Task: estimate the ML-DFT-r2SCAN result for Hg2CdTeS2 (space group Cm, no. 8).
Answer: modulus of rigidity 14.4 GPa

Task: estimate the ML-r2SCAN+rVV10 with HSE06 band edges result for CoAl(110) deposited on rock salt-type KCl(110).
Answer: n-type Schottky barrier 2.63 eV